Machine-learning estimates, not calculations

2H-WS2 in P63/mmc, Re on W's site next to a vacancy of W; estimated HSE06 hybrid DFT; binding energy (Re_W⁰ + V_W³⁻ → (Re_W–V_W)³⁻, energy cost of separating the pair): 1.21 eV